These calculated values have been blurred a little, so none is exact

GaN (gallium nitride), O_N–Ge_Ga complex
functional: approximate hybrid DFT (HSE06)
binding energy (positive if they attract) (Fermi level at the conduction band's bottom): 0.49 eV

HfO₂ (hafnium oxide) (Pca2₁), Hᵢ–C_O complex
functional: approximate hybrid DFT (HSE06)
transition level above valence band (+1/-1): 2.52 eV